compound; theory; remark; barrier height for electrons going from In0.5Ga0.5P to Al0.625Ga0.375As0.3125P0.6875 [eV]
InxGa1−xP (x = 0.5)/Al0.625Ga0.375As0.3125P0.6875 interface (substrate: GaAs(001)); ML-HSE06 + SOC; this method failed a lab check; -0.2